Ca3Y4O9 (Pcca)
functional: ML-DFT (r2SCAN)
remark: without LO-TO splitting
highest optical phonon frequency at Γ: 656 cm-1

LuLiBr4 (Pbcn)
functional: ML-r²SCAN+rVV10
remark: without LO-TO splitting
highest optical phonon frequency at Γ: 278 cm-1

BiGa2Sr4O9 (P2_1/c)
functional: ML-DFT (r2SCAN)
remark: without LO-TO splitting
highest optical phonon frequency at Γ: 692 cm-1

ZnSiSb2 (I-42d)
functional: ML-r²SCAN+rVV10
remark: without LO-TO splitting
highest optical phonon frequency at Γ: 353 cm-1

MnRbI3 (R3m)
functional: ML-r²SCAN+rVV10
remark: without LO-TO splitting
highest optical phonon frequency at Γ: 172 cm-1

MgRb2Te2 (Ibam)
functional: ML-r²SCAN+rVV10
remark: without LO-TO splitting
highest optical phonon frequency at Γ: 276 cm-1

Ba4P6N12Se (I-43m)
functional: ML-DFT (r2SCAN)
remark: without LO-TO splitting
highest optical phonon frequency at Γ: 1205 cm-1

AlAuF6 (R-3)
functional: ML-DFT (r2SCAN)
remark: without LO-TO splitting
highest optical phonon frequency at Γ: 641 cm-1

Ca3Th2ZrSi2GeO15 (P-1)
functional: ML-DFT (r2SCAN)
remark: without LO-TO splitting
highest optical phonon frequency at Γ: 956 cm-1

AgRuY4 (F-43m)
functional: ML-DFT (r2SCAN)
remark: without LO-TO splitting
highest optical phonon frequency at Γ: 201 cm-1

Li3Sb (trilithium antimonide) (P6_3/mmc)
functional: ML-DFT (r2SCAN)
remark: without LO-TO splitting
highest optical phonon frequency at Γ: 413 cm-1

RhPt2Si (Fmmm)
functional: ML-DFT (r2SCAN)
remark: without LO-TO splitting
highest optical phonon frequency at Γ: 383 cm-1

CrNi2GeO6 (R3)
functional: ML-r²SCAN+U
remark: without LO-TO splitting
highest optical phonon frequency at Γ: 690 cm-1

Zr2O9As2 (C2/m)
functional: ML-DFT (r2SCAN)
remark: without LO-TO splitting
highest optical phonon frequency at Γ: 997 cm-1

Cr2PtO6 (Pnnm)
functional: ML-r²SCAN+U
remark: without LO-TO splitting
highest optical phonon frequency at Γ: 718 cm-1

NaC3O3N3H3Cl (R3m)
functional: ML-r²SCAN+rVV10
remark: without LO-TO splitting
highest optical phonon frequency at Γ: 3258 cm-1

CsN3O4 (caesium dinitramide) (Pca2_1)
functional: ML-DFT (r2SCAN)
remark: without LO-TO splitting
highest optical phonon frequency at Γ: 1609 cm-1

Sn3MnTiTe2O11 (P-1)
functional: ML-r²SCAN+U
remark: without LO-TO splitting
highest optical phonon frequency at Γ: 766 cm-1

ordered Ga0.75Al0.25N (Cm)
functional: ML-DFT (r2SCAN)
remark: without LO-TO splitting
highest optical phonon frequency at Γ: 714 cm-1

Li2CdGeS4 (Pmn21)
functional: ML-r²SCANh
remark: without LO-TO splitting
highest optical phonon frequency at Γ: 430 cm-1

cubic double perovskite TaErBa2O6
functional: ML-DFT (r2SCAN)
remark: without LO-TO splitting
highest optical phonon frequency at Γ: 830 cm-1

LiZnNbO4 (P4322)
functional: ML-DFT (r2SCAN)
remark: without LO-TO splitting
highest optical phonon frequency at Γ: 796 cm-1

MnCuCl3 (C2/m)
functional: ML-r²SCAN+U
remark: without LO-TO splitting
highest optical phonon frequency at Γ: 284 cm-1

Mg5In2S8 (I-4m2)
functional: ML-DFT (r2SCAN)
remark: without LO-TO splitting
highest optical phonon frequency at Γ: 389 cm-1